crystal	space group	system	functional	remark	result
PbGd8O13	R-3m	-	ML-r2SCAN meta-GGA	-	shear modulus 52 GPa
R-3m CuInO2 (11-20)/Cc Cu2GeSe3 (010) heterojunction	-	-	ML-r2SCAN+rVV10 with HSE06 band edges	-	E_v(CuInO2) - E_v(Cu2GeSe3) -0.80 eV
Pnnm FeAs2 (101)/R-3m NaLuS2 (10-11) heterojunction	-	-	ML-r2SCAN+rVV10 with HSE06 band edges	-	E_v(FeAs2) - E_v(NaLuS2) 1.37 eV
C2/m AlNbO4 (001)/R-3m Sr2NBr (0001) heterojunction, lattice match 2	-	-	ML-r2SCAN+rVV10 with HSE06 band edges	-	E_v(AlNbO4) - E_v(Sr2NBr) -2.54 eV
Pnma NiSi (001)/I4/mmm Ba2ZrO4 (001) contact	-	-	ML-r2SCAN+rVV10 with HSE06 band edges	this method failed a lab check	n-type SBH 0.54 eV
AlCr3Ta2	#166	-	ML-DFT (PBEsol)	-	bulk resistivity at room temperature 29.6 μΩ cm
amorphous Al0.8Tm0.2O1.5/4H-SiC gate stack	-	-	ML-r2SCAN with hybrid band edges	a learned potential made the glass; this method failed a lab check; 4f levels left out	E_c(Al0.8Tm0.2O1.5) - E_c(4H-SiC) 0.90 eV
P63/mmc La (0001)/C2/m CuNbO3 (110) interface	-	-	ML-r2SCAN+rVV10	this method failed a lab check	work of separation 3.06 J m-2
GaAs1−xSbx (x = 0.5)/In0.0625Ga0.9375As0.375Sb0.625 heterostructure grown on GaSb(001)	-	-	ML-HSE06+SOC	this method failed a lab check	E_c(In0.0625Ga0.9375As0.375Sb0.625) - E_c(GaAs0.5Sb0.5) 0.04 eV
LiAsO2	P-6m2	-	ML-r2SCAN meta-GGA	-	estimated E_g 3.14 eV
Cu4ZrY5	#123	-	ML-r2SCAN meta-GGA	-	shear modulus 34.7 GPa
interface between W (110) and Al-terminated γ-LiAlO2-type LiAlO2 (101)	-	-	ML-r2SCAN+rVV10 with HSE06 band edges	-	n-type SBH 2.88 eV
Tl4Rb6Cs2Sb3PCl24	#5	-	ML-r2SCAN+rVV10	-	average electron effective mass 1.44 mₑ
amorphous arsenic-antimony-tellurium (18 at.% As, 13 at.% Sb and 69 at.% Te)	-	-	ML-r2SCAN with HSE06's shift	a learned potential made the glass; this method failed a lab check	estimated optical band gap (Tauc) 0.58 eV
Cs3NaTe2	P21/m	temperature: 300	ML-r2SCAN+rVV10	-	directionally averaged lattice thermal conductivity κ_l at 300 K for a monoisotopic composition (Peierls–Boltzmann equation, r2SCAN) 0.44 W/(m·K)
NaSbO3/KTaxNb1−xO3 (x = 0.5) heterostructure grown on SrTiO3(001)	-	-	an ML model of a dielectric-dependent hybrid+SOC	this method failed a lab check	E_c(KTa0.5Nb0.5O3) - E_c(NaSbO3) 0.69 eV
InxGa1−xP (x = 0.5)/Si1−xGex (x = 0.96875) heterostructure grown on Al0.3125Ga0.6875P(001)	-	-	ML-HSE06+SOC	this method failed a lab check	E_v(In0.5Ga0.5P) - E_v(Si0.03125Ge0.96875) -1.05 eV
SnBa3O	#19	-	ML-r2SCAN+rVV10	-	formation energy from the elements -1.61 eV per atom
ErCsS2 (11-23) surface	#166	-	ML-r2SCAN+rVV10	-	surface formation energy 0.53 J m-2
R-3m NaHoS2(10-14) on P42/mnm MgF2(101)	-	-	ML-r2SCAN+rVV10 with HSE06 band edges	4f levels left out	E_v(NaHoS2) - E_v(MgF2) 4.66 eV
Ni (100) contact to single-layer HfSe2	-	-	ML-r2SCAN+rVV10 with HSE06 band edges	this method failed a lab check	n-type SBH 0.25 eV
NbS2Br2	#2	-	ML-r2SCAN+rVV10	-	shear modulus 15.9 GPa
Sc2GeO5	#15	-	ML-r2SCAN meta-GGA	-	m_h 3.7 mₑ
zirconium-silicon-phosphorus amorphous alloy (65 at.% Zr, 14 at.% Si and 21 at.% P)	-	-	ML-r2SCAN meta-GGA	a learned potential made the glass	density (d) 5.91 g/cm^3